Calculated results with some random noise added

α-Al2O3 in R-3c, Ge on Al's site next to Hf on Al's site by approximate HSE06 -> (0/1-) thermodynamic transition level above the valence band edge 6.55 eV
diamond cubic Si in Fd-3m, P on Si's site next to interstitial Ni by approximate HSE06 -> (1+/0) thermodynamic transition level above the valence band edge 1.35 eV
c-boron nitride, vacancy–vacancy complex (V_B–V_N) by approximate HSE06 -> (0/1-) thermodynamic transition level above the valence band edge 2.16 eV
alpha-quartz SiO2 in P3221, Al on Si's site next to N on O's site by approximate HSE06 -> (1-/2-) thermodynamic transition level above the valence band edge 5.34 eV
HfO2 (hafnia) in Pca21, Sc–Sr complex (Sc_Hf–Sr_Hf) by approximate HSE06 (remark: the host may rearrange around Sc_Hf–Sr_Hf(+2); the host may rearrange around Sc_Hf–Sr_Hf(+1)) -> (2+/1+) thermodynamic transition level above the valence band edge 0.09 eV
4H-silicon carbide, O substituting for C (O_C) by approximate HSE06 -> (1+/0) thermodynamic transition level above the valence band edge 2.76 eV
sinoite (disilicon dinitride oxide), B–O complex (B_Si–O_N) by approximate HSE06 -> (1+/0) thermodynamic transition level above the valence band edge 0.27 eV
HfZrO4 in Pc, Al on Zr's site next to Sr on Hf's site, an ordered alloy by approximate HSE06 (remark: the host may rearrange around Al_Zr–Sr_Hf(-1)) -> (1-/3-) thermodynamic transition level above the valence band edge 1.68 eV